The (111) surface of MgAlTi₆N₈ (Fm3̄m) was studied in ML-r2SCAN, where its E_vac − E_F equals 3.82 eV. Within ML-r²SCAN+rVV10, amorphous Si₂₂B₇.₃Ti₃.₁Al₂.₄O₆₅ (remark: a learned potential made the glass) is found to have a density ρ of 2.26 g/cm^3. Within ML-r²SCAN with HSE06 band edges, a N dopant on a Se site (N_Se) in BaSrZn₂O₂Se₂ (P3m1) (remark: further charges may be stable) is found to have an acceptor ionization energy (0/-) of 1.22 eV. Rb₁₂Zn₁₇SnTe₂₄ (C2) was studied in ML-r2SCAN, where its elastic shear modulus equals 12.3 GPa. CsK2CdI5 (P-1) was studied in ML-HSE06, where its predicted VBM–CBM gap equals 3.84 eV. Within ML-r²SCAN+rVV10, without spin-orbit coupling, over all directions, NdNbO4 (C2/c) is found to have an electron effective mass of 1.58 m_e. Within ML-HSE06 + SOC, the interface of GaAs with Al₀.₂₅Ga₀.₇₅As₀.₅₆₂₅Sb₀.₄₃₇₅, (110) orientation, at the in-plane lattice constant of ZnSe (remark: this method failed a lab check) is found to have a CBO (Al₀.₂₅Ga₀.₇₅As₀.₅₆₂₅Sb₀.₄₃₇₅ − GaAs) of 0.18 eV. A vanadium dopant on a Sr site in SrZr₄(PS₄)₆ (R3̄) was studied in ML-DD-RSH-CAM (remark: further charges may be stable), where its acceptor ionization energy (0/-) equals 2.54 eV. Within ML-r2SCAN, the (102̄) surface of Ag₂CdSiS₄ (Pc) is found to have a surface energy σ of 0.30 J m⁻². NaZnScS₃ (R3m) was studied in ML-HSE06, where its predicted VBM–CBM gap equals 2.80 eV. Within ML-r²SCAN+rVV10, KCu₂PSe₄ (P2₁3) (remark: without LO-TO splitting) is found to have an ω_max(Γ) of 418 cm^-1. Within ML-r2SCAN, the BeRu/a-HfO₂ interface, with 7 O/nm² at the interface (remark: a learned potential made the glass; this method failed a lab check) is found to have an eWF of 4.56 eV. A Pr dopant on a Ga site (Pr_Ga) in Ga₂TeSe₂ (I4₁md) was studied in ML-r²SCAN+rVV10 with HSE06 band edges (remark: further charges may be stable; 4f levels left out), where its (+/0) CTL above the VBM equals 0.31 eV. Within ML-r²SCAN with HSE06 band edges, Pt3Sn on 6H-SiC(0001) (remark: this method failed a lab check) is found to have an electron Schottky barrier of 1.56 eV. Interstitial H (Hᵢ) in PbPtI₆ (C2/c) was studied in an ML model of the study of a defect (r²SCAN+rVV10, against HSE06's band edges) (remark: further charges may be stable), where its defect formation energy at mid-gap under the most favorable growth conditions equals 1.34 eV. An isolated Mg impurity in face-centered cubic Ag was studied in ML-r2SCAN, where its heat of solution ΔH_sol from the pure element equals -0.55 eV.